Please note that all values here are machine-learned estimates of the indicated method's results, not actual calculations or measurements. Some random noise has been added.

The segregation energy (best interface site versus semiconductor bulk, negative values favour pile-up) for substitutional B on the Si site at the interface of SiGe(110) with an overlayer of HfSi (remark: an idealized interface), according to ML-r2SCAN, is about -1.04 eV.
The short answer is that the ML-r2SCAN segregation energy per dopant atom for an interstitial B atom at the SiGe(001) face beneath a layer of amorphous Dy2O3 (remark: an idealized interface; a learned potential made the glass) is -2.8 eV.
Method: ML-r2SCAN; property: interfacial segregation energy; structure: Al at an interstitial site at the buried interface of MoIr3-covered SiGe(001) (remark: an idealized interface); value: -4.3 eV.
We consider a substitutional Ga atom at the interface of Si(001) with an overlayer of Pt2Ge (remark: an idealized interface), for which the ML-r2SCAN segregation energy is about -1.1 eV.
ML-r2SCAN | interstitial H placed at the YSb-on-Ge(001) interface (remark: an idealized interface) | segregation energy (negative when the best interface site is more stable than a site inside the semiconductor) | about -1.38 eV
Next is a substitutional Se atom at an interface site in the Zn (hcp)/Si(110) stack (remark: an idealized interface), where ML-r2SCAN puts the interfacial segregation energy at -2.1 eV.
In the case of In at a site normally held by Si at the interface that Si(111) forms with Ta5Si3 (remark: an idealized interface), the bulk-to-interface transfer energy (dopant energy at the best interface site minus that in the semiconductor) from ML-r2SCAN is -1.1 eV.
The short answer is that the ML-r2SCAN energy of segregation (dopant at the optimal interface site minus dopant in the semiconductor) for one C atom in place of a host Si atom at an interface site in the Y (hcp)/Si(110) stack (remark: an idealized interface) is -0.7 eV.
For substitutional Se on the Ge site at the Ge(110) face beneath a layer of ZrNi2Ga (remark: an idealized interface), the bulk-to-interface segregation energy at the ML-r2SCAN level of theory is about -3.1 eV.
Next is the N_i defect where Hf5Ge3 meets Si(110) (remark: an idealized interface), where ML-r2SCAN puts the interface segregation energy at about -2.1 eV.
In the case of the Bi/Si(111) interface with the Ti_i defect (remark: an idealized interface), the bulk-to-interface segregation energy from ML-r2SCAN is -0.8 eV.
For the solute segregation energy (energy with the dopant at its preferred interface site less that with it in the semiconductor) of the Ti_i defect at the Pt2Ge (Fe2P type)/Ge(111) interface (remark: an idealized interface), ML-r2SCAN yields about -3.6 eV.
Density functional theory with ML-r2SCAN puts the interfacial segregation energy (energy at the preferred interface site, taking the semiconductor interior as zero) for an interstitial Sc atom at the boundary between Ge(111) and a film of VSi2 (remark: an idealized interface) at -2.1 eV.
